Machine-learning estimates, not calculations

InGaP₂(100) [P4̄m2] [zincblende (110)]/Sr₃GeO(100) [Pnma] / ML-predicted r2SCAN+rVV10 / work of separation 1.3 J/m²
WB(001) [I4₁/amd]/NbIr₃(110) [Pm3̄m] / ML-predicted r2SCAN+rVV10 / work of separation 5.35 J/m²
Nb₃Se₄(101̄0) [P6₃/m]/ZrGeTe₄(010) [Cmc2₁] / ML-predicted r2SCAN+rVV10 (remark: this method failed a lab check: work of separation) / work of separation 0.72 J/m²
W(110) on top of CaMoO₄(001) (scheelite type) / ML-predicted r2SCAN+rVV10 (remark: this method failed a lab check: a work of adhesion's change between two substrates) / work of separation 1.63 J/m²